Neural-network predictions (not simulated directly):

At the ML model of the study of a defect (r2SCAN+rVV10, against HSE06's band edges) level, the Li_i defect in cubic Nb3Sb2Te5 (I-43m) (remark: further charges may be stable) shows a mid-gap defect formation energy in the most favourable chemical-potential limit of 1.08 eV.

At the ML-r2SCAN with HSE06 band edges level, the Al_Mg defect in cubic TiMg6O8 (Fm-3m) (in the growth limit that most favours this defect) (remark: further charges may be stable) shows a defect formation energy with E_F halfway between the VBM and CBM of -0.72 eV.

At the ML model of the study of a defect (r2SCAN, against HSE06's band edges) level, the Ga_Zn defect in monoclinic ordered Mg0.25Zn0.75O (Cm) (remark: further charges may be stable) shows a mid-gap defect formation energy in the most favourable chemical-potential limit of -1.01 eV.

At the ML-r2SCAN with HSE06 band edges level, the H_i defect in monoclinic Al7YN8 (Cm) (in the growth limit that most favours this defect) (remark: further charges may be stable) shows a defect formation energy with E_F halfway between the VBM and CBM of 1.02 eV.

According to ML-r2SCAN with HSE06 band edges, the Va_O defect in orthorhombic Nb2Sr4O9 (Immm) (in the growth limit that most favours this defect) (remark: further charges may be stable) has a defect formation energy with E_F halfway between the VBM and CBM of -1.55 eV.

At the ML-r2SCAN+rVV10 with HSE06 band edges level, the Cd_Sb defect in rhombohedral CdSbS3 (R-3) (in the growth limit that most favours this defect) (remark: further charges may be stable) shows a defect formation energy with E_F halfway between the VBM and CBM of 0.59 eV.

At the ML-r2SCAN with HSE06 band edges level, Cl on F's site in BeMnZnF6 (P-31c) (in the growth that favours it most) (remark: further charges may be stable) shows a defect formation energy with E_F halfway between the VBM and CBM of 1.28 eV.

At the ML-r2SCAN with HSE06 band edges level, the Hf_Ca defect in orthorhombic calcium sulfate (Cmcm) (in the growth limit that most favours this defect) (remark: further charges may be stable) shows a defect formation energy with E_F halfway between the VBM and CBM of 2.57 eV.

At the ML-r2SCAN with HSE06 band edges level, the N_Ge defect in rhombohedral magnesium metagermanate (R-3) (in the growth limit that most favours this defect) (remark: further charges may be stable) shows a defect formation energy with E_F halfway between the VBM and CBM of 6.69 eV.

At the ML model of the study of a defect (r2SCAN+rVV10, against HSE06's band edges, with one trapped carrier's self-interaction removed) level, Sc on Mg's site in Mg3HgTe4 (P-43m) (remark: further charges may be stable) shows a mid-gap defect formation energy in the most favourable chemical-potential limit of 0.67 eV.

At the ML model of the study of a defect (r2SCAN+rVV10, against HSE06's band edges) level, the Mg_i defect in orthorhombic Sc2SeS2 (Immm) (remark: further charges may be stable) shows a mid-gap defect formation energy in the most favourable chemical-potential limit of -0.73 eV.

At the ML-r2SCAN with HSE06 band edges level, the As_O defect in tetragonal CuLiO (I4/mmm) (in the growth limit that most favours this defect) (remark: further charges may be stable) shows a defect formation energy with E_F halfway between the VBM and CBM of 4.54 eV.

At the ML-r2SCAN with HSE06 band edges level, the F_O defect in trirutile zinc tantalate (in the growth limit that most favours this defect) (remark: further charges may be stable) shows a defect formation energy with E_F halfway between the VBM and CBM of -0.81 eV.

According to an ML model of the study of a defect (r2SCAN+rVV10, against HSE06's band edges), the S_I defect in orthorhombic GaTeI (Pnma) (remark: further charges may be stable) has a mid-gap defect formation energy in the most favourable chemical-potential limit of 0.82 eV.

According to ML-r2SCAN with HSE06 band edges, the Sc_i defect in orthorhombic Sc2TaKO6 (Pmn21) (in the growth limit that most favours this defect) (remark: further charges may be stable) has a defect formation energy with E_F halfway between the VBM and CBM of -0.42 eV.

According to an ML model of the study of a defect (r2SCAN, against HSE06's band edges), the Be_As defect in orthorhombic AgAsO2F2 (Cmmm) (remark: further charges may be stable) has a mid-gap defect formation energy in the most favourable chemical-potential limit of 2.49 eV.

At the ML-r2SCAN+rVV10 with HSE06 band edges level, the Va_Zn defect in tetragonal SnZn2S4 (I-4) (in the growth limit that most favours this defect) (remark: further charges may be stable) shows a defect formation energy with E_F halfway between the VBM and CBM of 1.79 eV.

According to ML-r2SCAN+rVV10 with HSE06 band edges, the N_S defect in orthorhombic tin sesquisulfide (Pnma) (in the growth limit that most favours this defect) (remark: further charges may be stable) has a defect formation energy with E_F halfway between the VBM and CBM of 2.33 eV.

At the ML-r2SCAN+rVV10 with HSE06 band edges level, the Mg_Y defect in orthorhombic YSbO3 (Pnma) (in the growth limit that most favours this defect) (remark: further charges may be stable) shows a defect formation energy with E_F halfway between the VBM and CBM of 0.20 eV.

At the ML-r2SCAN+rVV10 with HSE06 band edges level, the C_As defect in monoclinic GeAs2Se5 (P21/c) (in the growth limit that most favours this defect) (remark: further charges may be stable) shows a defect formation energy with E_F halfway between the VBM and CBM of 2.32 eV.

At the ML-r2SCAN with HSE06 band edges level, the Ni_Pd defect in rhombohedral Ga2PdO5 (R-3m) (in the growth limit that most favours this defect) (remark: further charges may be stable) shows a defect formation energy with E_F halfway between the VBM and CBM of 1.66 eV.

According to ML-r2SCAN with HSE06 band edges, the O_Al defect in cubic AlZnIrHf (F-43m) (in the growth limit that most favours this defect) (remark: further charges may be stable) has a defect formation energy with E_F halfway between the VBM and CBM of 3.40 eV.

According to ML-r2SCAN with HSE06 band edges, the F_O defect in barite (barium sulfate) (in the growth limit that most favours this defect) (remark: further charges may be stable) has a defect formation energy with E_F halfway between the VBM and CBM of 0.82 eV.

At the ML-r2SCAN with HSE06 band edges level, the Cr_Sc defect in monoclinic Hg2Sc2B4O11 (C2/c) (in the growth limit that most favours this defect) (remark: further charges may be stable) shows a defect formation energy with E_F halfway between the VBM and CBM of 0.68 eV.

According to ML-r2SCAN with HSE06 band edges, the Al_In defect in orthorhombic indium phosphate (Cmcm) (in the growth limit that most favours this defect) (remark: further charges may be stable) has a defect formation energy with E_F halfway between the VBM and CBM of 0.57 eV.

At the ML model of the study of a defect (r2SCAN+rVV10, against HSE06's band edges) level, the As_Se defect in tetragonal CdLi2SiSe4 (I-42m) (remark: further charges may be stable) shows a mid-gap defect formation energy in the most favourable chemical-potential limit of 1.27 eV.

According to ML-r2SCAN with HSE06 band edges, the F_O defect in monoclinic NbAlSr4O8 (P21/c) (in the growth limit that most favours this defect) (remark: further charges may be stable) has a defect formation energy with E_F halfway between the VBM and CBM of -0.69 eV.

At the ML-r2SCAN with HSE06 band edges level, the Va_Zn defect in cubic zinc nitride fluoride (Fd-3m) (in the growth limit that most favours this defect) (remark: further charges may be stable) shows a defect formation energy with E_F halfway between the VBM and CBM of 3.48 eV.

According to an ML model of the study of a defect (r2SCAN, against HSE06's band edges), the Sn_Sc defect in rhombohedral scandium oxide (R-3c) (remark: further charges may be stable) has a mid-gap defect formation energy in the most favourable chemical-potential limit of -0.12 eV.

According to ML-r2SCAN with HSE06 band edges, Zn on Si's site in ZnSiAs2 (I-42d) (in the growth that favours it most) (remark: further charges may be stable) has a defect formation energy with E_F halfway between the VBM and CBM of 0.05 eV.

According to ML-r2SCAN with HSE06 band edges, the Va_Te defect in cubic cadmium telluride (F-43m) (in the growth limit that most favours this defect) (remark: further charges may be stable) has a defect formation energy with E_F halfway between the VBM and CBM of 1.64 eV.

According to ML-r2SCAN+rVV10 with HSE06 band edges, Ga on Te's site in Al2Te5 (C2/m) (in the growth that favours it most) (remark: further charges may be stable) has a defect formation energy with E_F halfway between the VBM and CBM of 1.31 eV.